amorphous silicon phosphorus aluminum oxide (P/(Si+P+Al) = 0.13, Al/(Si+P+Al) = 0.11) / ML-r²SCAN+rVV10 (remark: a learned potential made the glass) / density: 2.27 g/cm³
amorphous Co34Ni46B20 / ML-DFT-r2SCAN (remark: a learned potential made the glass) / density: 8.39 g/cm³
amorphous In59Ge21W20 oxide / ML-r²SCAN+rVV10 (remark: a learned potential made the glass) / density: 6.36 g/cm³
amorphous SiCaOx (Si:Ca = 74:26) / ML-r²SCAN+rVV10 (remark: a learned potential made the glass) / density: 2.52 g/cm³
amorphous ZnWSiOx (Zn:W:Si = 48:27:25) / ML-r²SCAN+rVV10 (remark: a learned potential made the glass) / density: 4.99 g/cm³
amorphous Co83Si17 oxide / ML-r²SCAN+rVV10 (remark: a learned potential made the glass) / density: 4.82 g/cm³
amorphous Ni–Cu–Al (64 at.% Ni, 19 at.% Cu and 17 at.% Al) / ML-DFT-r2SCAN (remark: a learned potential made the glass) / density: 7.96 g/cm³
amorphous SiLiBOx (Si:Li:B = 55:24:21) / ML-r²SCAN+rVV10 (remark: a learned potential made the glass) / density: 2.21 g/cm³
amorphous ScZrHfOx (Sc:Zr:Hf = 59:25:16) / ML-r²SCAN+rVV10 (remark: a learned potential made the glass) / density: 5.34 g/cm³
amorphous yttrium lanthanum oxide (Y0.76La0.24O1.5) / ML-r²SCAN+rVV10 (remark: a learned potential made the glass) / density: 5.36 g/cm³
amorphous Mg-Hf-O-N (cation ratio Mg:Hf = 52:48, N/(N+O) = 0.5) / ML-r²SCAN+rVV10 (remark: a learned potential made the glass) / density: 6.95 g/cm³
amorphous NbBScOx (Nb:B:Sc = 71:22:7) / ML-r²SCAN+rVV10 (remark: a learned potential made the glass) / density: 3.87 g/cm³